Estimated by a model fitted to DFT

When a C40 NbGe₂(101̄0)/cubic Co₂MnSi(110) stack is calculated with ML-estimated r²SCAN+rVV10, the interface separation energy is 3.2 J m⁻².

We ran ML-estimated r²SCAN+rVV10 on a cubic LuRh₂(100)/tetragonal CaO₂(001) stack (remark: this method failed a lab check: work of separation) and found that its interface separation energy is 3.85 J m⁻².

We ran ML-estimated r²SCAN+rVV10 on an orthorhombic Hf₃AlN(001)/orthorhombic Ba₂ZnAs₂(110) stack (remark: this method failed a lab check: work of separation) and found that its interface separation energy is 1.26 J m⁻².

When an α2-Ti₃Al(0001)/B20 PdGa(110) stack is calculated with ML-estimated r²SCAN+rVV10, the interface separation energy is 3.63 J m⁻².

We ran ML-estimated r²SCAN+rVV10 on P63/mmc Re(0001) on Fm-3m La(100) and found that its interface separation energy is 3.12 J m⁻².

When an orthorhombic Y₃Ge₄(001)/orthorhombic ZrTe₅(010) stack is calculated with ML-estimated r²SCAN+rVV10, the interface separation energy is 0.94 J m⁻².

We ran ML-estimated r²SCAN+rVV10 on a monoclinic Pt₆Si₅(001)/hexagonal Re(0001) stack and found that its interface separation energy is 4.38 J m⁻².

When a C40 TaGe₂(101̄0)/L12 Ni₃Si(110) stack is calculated with ML-estimated r²SCAN+rVV10, the interface separation energy is 4.44 J m⁻².

When a hcp Er(101̄0)/monoclinic TaON(100) stack is calculated with ML-estimated r²SCAN+rVV10 (remark: this method failed a lab check: work of separation), the interface separation energy is 3.12 J m⁻².

We ran ML-estimated r²SCAN+rVV10 on an anti-ThCr2Si2-type Gd₂BiO₂(101)/hexagonal Ta₂AlC(0001) stack and found that its interface separation energy is 2.63 J m⁻².

We ran ML-estimated r²SCAN+rVV10 on Fm-3m Co(111) on Pmc21 InGaN2(010) [wurtzite (10-10)] (remark: this method failed a lab check: work of separation) and found that its interface separation energy is 2.45 J m⁻².

When a tetragonal TiAl₃(112)/B20 PdGa(110) stack is calculated with ML-estimated r²SCAN+rVV10, the interface separation energy is 2.92 J m⁻².

When a wolframite NiWO₄(120)/orthorhombic AlGaN₂(100) [wurtzite (11-20)] stack is calculated with ML-estimated r²SCAN+rVV10, the interface separation energy is 2.42 J m⁻².

When an orthorhombic NaAlF₄(010)/antiperovskite K₃OI(100) stack is calculated with ML-estimated r²SCAN+rVV10, the interface separation energy is 0.7 J m⁻².

When a CsCl-type HoHg(111)/cubic LaMg₂(100) stack is calculated with ML-estimated r²SCAN+rVV10, the interface separation energy is 2.15 J m⁻².

When a zircon-type CaCrO₄(100)/hexagonal CaAgAs(0001) stack is calculated with ML-estimated r²SCAN+rVV10, the interface separation energy is 1.05 J m⁻².

When the Ga(010)–Si-terminated CoSi(111) (FeSi type) interface is calculated with ML-estimated r²SCAN+rVV10 (remark: this method has passed no lab check, and failed one on pairs that react), the work of interfacial separation per unit area is 2.93 J m⁻².

We ran ML-estimated r²SCAN+rVV10 on the Ni(111)–TiO2-terminated BaTiO₃(001) (cubic perovskite type) interface (remark: this method failed a lab check: a work of adhesion's change between two substrates) and found that its work of interfacial separation per unit area is 1.8 J m⁻².

When Pm-3m CuAu3(100) on Pnnm CrB4(101) is calculated with ML-estimated r²SCAN+rVV10, the interface separation energy is 3.08 J m⁻².

When a Heusler Co₂MnSn(100)/rock-salt HoAs(100) stack is calculated with ML-estimated r²SCAN+rVV10, the interface separation energy is 3.03 J m⁻².

When a matlockite-type PbBrF(001)/tetragonal AgLaOS(001) stack is calculated with ML-estimated r²SCAN+rVV10, the interface separation energy is 0.51 J m⁻².

We ran ML-estimated r²SCAN+rVV10 on the Pd(001)–HfO₂(110) (polar orthorhombic hafnia structure) interface (remark: this method failed a lab check: a work of adhesion's change between two substrates) and found that its work of interfacial separation per unit area is 1.62 J m⁻².

We ran ML-estimated r²SCAN+rVV10 on a cubic Co₂MnSi(111)/trigonal Ag₂BaS₂(0001) stack (remark: this method failed a lab check: work of separation) and found that its interface separation energy is 1.83 J m⁻².

When a rhombohedral Ba₃W₂O₉(011̄2)/orthorhombic NiFe₂O₄(100) [spinel (110)] stack is calculated with ML-estimated r²SCAN+rVV10, the interface separation energy is 0.73 J m⁻².

When a NiAs-type RhTe(101̄0)/orthorhombic LaGaO₃(001) stack is calculated with ML-estimated r²SCAN+rVV10 (remark: this method failed a lab check: work of separation), the interface separation energy is 0.43 J m⁻².

We ran ML-estimated r²SCAN+rVV10 on Im-3m Na(110) on I4/mmm Bi2O2Se(103) (remark: this method failed a lab check: work of separation) and found that its interface separation energy is 0.99 J m⁻².

When a grossite CaAl₄O₇(110)/orthorhombic InVO₄(011) stack is calculated with ML-estimated r²SCAN+rVV10, the interface separation energy is 1.5 J m⁻².

When a CaFe2O4-type SrY₂O₄(100)/rhombohedral RbLuS₂(0001) stack is calculated with ML-estimated r²SCAN+rVV10, the interface separation energy is 0.81 J m⁻².

We ran ML-estimated r²SCAN+rVV10 on a tetragonal Hf₂Si(101)/fcc Ag(100) stack and found that its interface separation energy is 2.53 J m⁻².

We ran ML-estimated r²SCAN+rVV10 on a rhombohedral NiS(112̄0)/orthorhombic YSi(111) stack and found that its interface separation energy is 1.96 J m⁻².

When a cubic antiperovskite Ca₃PN(100)/cubic BaS(100) stack is calculated with ML-estimated r²SCAN+rVV10, the interface separation energy is 0.81 J m⁻².

We ran ML-estimated r²SCAN+rVV10 on an orthorhombic Hf₃AlN(010)/monoclinic Y₂SiO₅(201̄) stack (remark: this method failed a lab check: work of separation) and found that its interface separation energy is 1.86 J m⁻².